Surrogate-model predictions

R-3m PdCoO2(0001) on Fm-3m NdTe(100) by ML-predicted r2SCAN+rVV10 → separation work 3.66 J/m²
MoB$_{2}$(10$\bar{1}$1) (R$\bar{3}$m)/Cr$_{3}$C$_{2}$(101) (Pnma) by ML-predicted r2SCAN+rVV10 → separation work 4.8 J/m²
Ni$_{3}$Ge(111) (Pm$\bar{3}$m)/YbPd(111) (Pm$\bar{3}$m) by ML-predicted r2SCAN+rVV10 → separation work 3.05 J/m²
Ti(0001) (P6$_{3}$/mmc)/Sc$_{2}$O$_{2}$S(0001) (P6$_{3}$/mmc) by ML-predicted r2SCAN+rVV10 (remark: this method failed a lab check: work of separation) → separation work 2.3 J/m²